Formula, Space group, Method, Remark, "κL,min [W/m-K]"
tetragonal Pd₃Ga, "P4/mbm, no. 127", ML-r²SCAN, "probably metallic, and in good metals electrons carry most of the heat", 0.830
monoclinic Tl₂GaYS₆, "C2/c, no. 15", ML-r²SCAN, -, 0.427